Sr3Al2N4 (C2/m) by ML-r²SCAN (remark: without LO-TO splitting) -> maximum zone-center phonon frequency (no LO-TO splitting) 747 cm⁻¹
Sr3Ge3SbH5O2 (P-4) by ML-r2SCAN+rVV10 (remark: without LO-TO splitting) -> maximum zone-center phonon frequency (no LO-TO splitting) 2366 cm⁻¹